At the ML-r2SCAN meta-GGA level, yttrium chromium aluminum germanide (Y3CrAl3Ge2) (space group P-62m, No. 189) shows a G of 67 GPa.

According to ML-r2SCAN meta-GGA, intermetallic Ni3Pd11Sn2 (space group Pmmn, No. 59) has a G of 52 GPa.